Estimates for ideal, clean interfaces

{"formula": "Ru2Si(001) (Pnma) on Mg(0001) (P6_3/mmc)", "xc": "ML-predicted r2SCAN+rVV10", "work per unit area to separate the interface into two free surfaces [J/m²]": 2.73}
{"formula": "ErSb(100) (Fm-3m) on NbIr(101) (P4/mmm)", "xc": "ML-predicted r2SCAN+rVV10", "work per unit area to separate the interface into two free surfaces [J/m²]": 2.44}